A fitted model's guesses (not simulated directly).

crystal, theory, remark, result
β-Al0.75In0.5Ga0.75O3/β-Al0.5Ga1.5O3 on β-Al0.75In0.25GaO3(010), an ML model of a dielectric-dependent hybrid+SOC, this method failed a lab check, CBM of β-Al0.5Ga1.5O3 relative to β-Al0.75In0.5Ga0.75O3 0.53 eV
"β-Al0.5In0.25Ga1.25O3/β-Al0.5In0.5GaO3 heterojunction, strained to β-Al0.75In0.25GaO3 (010)", an ML model of a dielectric-dependent hybrid+SOC, this method failed a lab check, CBM of β-Al0.5In0.5GaO3 relative to β-Al0.5In0.25Ga1.25O3 -0.34 eV
"Na0.5Ag0.5NbO3/Ba0.5Sr0.5ZrO3 heterojunction, strained to BaSnO3 (001)", an ML model of a dielectric-dependent hybrid+SOC, this method failed a lab check, CBM of Ba0.5Sr0.5ZrO3 relative to Na0.5Ag0.5NbO3 2.07 eV
Ba0.5Pb0.5TiO3/LaGaO3 on KTaO3(001), an ML model of a dielectric-dependent hybrid+SOC, this method failed a lab check, CBM of LaGaO3 relative to Ba0.5Pb0.5TiO3 2.05 eV
"β-Al0.75In0.25GaO3/β-AlGaO3 heterojunction, strained to β-Al0.25In0.25Ga1.5O3 (010)", an ML model of a dielectric-dependent hybrid+SOC, this method failed a lab check, CBM of β-AlGaO3 relative to β-Al0.75In0.25GaO3 0.53 eV
"BiGaO3/NaTaO3 heterojunction, strained to Sr0.5Pb0.5TiO3 (001)", an ML model of a dielectric-dependent hybrid+SOC, this method failed a lab check, CBM of NaTaO3 relative to BiGaO3 0.12 eV
"β-Al0.75Ga1.25O3/β-Al1.25Ga0.75O3 heterojunction, strained to β-Al0.75Ga1.25O3 (010)", an ML model of a dielectric-dependent hybrid+SOC, this method failed a lab check, CBM of β-Al1.25Ga0.75O3 relative to β-Al0.75Ga1.25O3 0.54 eV
"PbSnO3/BiScO3 heterojunction, strained to SrTiO3 (001)", an ML model of a dielectric-dependent hybrid+SOC, this method failed a lab check, CBM of BiScO3 relative to PbSnO3 0.71 eV
"SrZr0.5Ti0.5O3/LaGa0.75In0.25O3 heterojunction, strained to BaTiO3 (001)", an ML model of a dielectric-dependent hybrid+SOC, this method failed a lab check, CBM of LaGa0.75In0.25O3 relative to SrZr0.5Ti0.5O3 0.91 eV
PbZr0.75Ti0.25O3/Ba0.5Ca0.5TiO3 on K0.5Na0.5TaO3(001), an ML model of a dielectric-dependent hybrid+SOC, this method failed a lab check, CBM of Ba0.5Ca0.5TiO3 relative to PbZr0.75Ti0.25O3 -0.52 eV
β-Al1.5In0.5O3/β-Al0.75Ga1.25O3 on β-Lu2O3(−201), an ML model of a dielectric-dependent hybrid+SOC, this method failed a lab check, CBM of β-Al0.75Ga1.25O3 relative to β-Al1.5In0.5O3 -0.39 eV
"SrZr0.75Sn0.25O3/LaScO3 heterojunction, strained to La0.5Bi0.5In0.5Y0.5O3 (001)", an ML model of a dielectric-dependent hybrid+SOC, this method failed a lab check, CBM of LaScO3 relative to SrZr0.75Sn0.25O3 0.36 eV